Within ML-r²SCAN+rVV10 with HSE06 band edges, the Pnma LaLuO₃(100)/Fd3̄m MgSc₂S₄(110) interface, fit 2 is found to have a conduction offset (film less substrate) of 3.03 eV.
Within ML-r²SCAN+rVV10, Zr₃O₅(OH)₂ (C2/m, #12) is found to have a hydrostatic bulk modulus of 103 GPa.
Within ML-r2SCAN meta-GGA, Lu4Mg12Ga3P3S2 (Pmm2) is found to have a least unscreened plasma energy over polarisations of 0.91 eV.
Within ML-r2SCAN meta-GGA, LaPd2Zn (R-3m) (remark: probably metallic, and in good metals electrons carry most of the heat) is found to have a minimum lattice thermal conductivity of 0.576 W/(m K).
Within ML-r2SCAN meta-GGA, Ir₂CrGa (P4/mmm, #123) is found to have an interband ε2 (0.75 eV) of 34.2.
Within ML-r2SCAN meta-GGA, SiYS3 (P21/m) is found to have an electron Frohlich coupling of 1.85.
Ta₂Cd₃HgN₆ (C2/c, #15) was studied in ML-r2SCAN meta-GGA, where its vibrational free energy (200 K) equals 39.9 meV/atom.
Within ML-r2SCAN meta-GGA, Ba3CaMg8 (R3m) is found to have a sunlight absorbed by an opaque piece of 28.9 %.